Neural-network predictions for real and hypothetical materials

Compound	Space group	Case	Functional	Remark	Result
barium cobalt fluoride (BaCoF4)	I4/mcm, #140	-	ML-r²SCAN+U	-	G-modulus 16.5 GPa
amorphous WH (atomic ratio W:H = 97:3, mass density 3.365 g cm⁻³)	-	-	ML-r²SCAN+rVV10	a learned potential made the glass	E-modulus 496 GPa
cesium sodium titanium oxide (Cs3NaTiO4)	P21/c, #14	(001) slab, from the bulk band edges	ML-HSE06	-	IP 4.00 eV
barium neodymium scandium oxide (BaNdSc3O7)	P4mm, #99	-	ML-PBE0	-	high-frequency dielectric constant ε_∞ 3.99
junction between Cd0.5625Zn0.4375Se and In0.3125Al0.125Ga0.5625As0.5Sb0.5 on a (110) In0.25Ga0.75As substrate	-	-	ML-HSE06+SOC	this method failed a lab check	E_c(In0.3125Al0.125Ga0.5625As0.5Sb0.5) - E_c(Zn0.4375Cd0.5625Se) 0.35 eV
Li3Sb (111) [Fm-3m] on top of SrZrN2 (10-14) [R-3m]	-	-	ML-r²SCAN+rVV10	this method failed a lab check	work of separation (WoS) 1.04 J m-2
amorphous As79Al21 oxide	-	-	an ML model of a learned potential	-	density 3.33 g/cm³
KCuHfF7	Cmcm	-	ML-r²SCAN+U	-	ΔE_f -3.29 eV atom⁻¹
amorphous Hf–Al–Ti–O (19.6 at.% Hf, 13.9 at.% Al, 2.1 at.% Ti and 64.3 at.% O)	-	-	ML-r²SCAN+rVV10	a learned potential made the glass	formation energy E_f -3.53 eV atom⁻¹
Be4TeSe3	I-42m	(102) surface	ML-r²SCAN+rVV10	-	IP 6.03 eV
amorphous Hf–Al–O (28.8 at.% Hf, 5.5 at.% Al and 65.8 at.% O)	-	-	ML-r²SCAN+rVV10	a learned potential made the glass	formation energy E_f -3.66 eV atom⁻¹
BaZnO2 (10-10) [P3121] on top of BaSnO3 (110) [Pm-3m]	-	-	ML-r²SCAN+rVV10	this method failed a lab check	work of separation (WoS) 2.19 J m-2
calcium lanthanum molybdenum oxide (CaLaMo2O6)	Pm, #6	V_Mo migration, ion charge: 1, path: the easiest	ML-HSE06 on a learned potential's paths	-	diffusion energy barrier 2.19 eV
Mn	Fm-3m, #225	isolated Nb solute atom	ML-r2SCAN	-	E_sol relative to the pure solute element -0.02 eV
amorphous Mg–Zr–O (24 at.% Mg, 17.4 at.% Zr and 58.7 at.% O)	-	-	ML-r²SCAN+rVV10	a learned potential made the glass	E-modulus 133 GPa
amorphous Al2O3 with an In3Ca overlayer, interfacial oxygen 7 nm⁻²	-	-	ML-r2SCAN	a learned potential made the glass	W_sep (unrelaxed) 2.67 J m-2
Ta (100) [Im-3m] on top of GaN (110) [F-43m]	-	-	ML-r²SCAN+rVV10	this method failed a lab check	work of separation (WoS) 3.35 J m-2
Y2AlN	P63/mmc	(10-10) surface	ML-BEEF-vdW, on RPBE's structures	-	BEEF-vdW oxygen adsorption energy E_ads -2.81 eV
barium palladium phosphide (BaPd2P4)	Fddd, #70	-	ML-r2SCAN	without LO-TO splitting	highest phonon wavenumber at q = 0 (without LO–TO splitting) 445 cm^-1
chromium rhodium bromide (CrRhBr6)	C2, #5	-	ML-r²SCAN+U+rVV10	-	estimated band gap 1.54 eV
ZrH2 (101) [I4/mmm] on top of InSe (0001) [P-6m2]	-	-	ML-r²SCAN+rVV10	this method failed a lab check	work of separation (WoS) 0.56 J m-2
C10H8CdN2O2S2	P21/c, #14	-	ML-r2SCAN	-	electronic part of the relative permittivity at the r²SCAN level 3.26
strontium titanium vanadium oxide (Sr3TiVO7)	I4mm, #107	point defect C_O	ML-HSE06	further charges may be stable	(0/-) acceptor level above the valence band 1.55 eV
junction between Y0.5La0.5InO3 and CaSn0.5Zr0.5O3 on a (001) LaScO3 substrate	-	-	an ML model of a dielectric-dependent hybrid+SOC	this method failed a lab check	E_c(CaZr0.5Sn0.5O3) - E_c(La0.5Y0.5InO3) 0.90 eV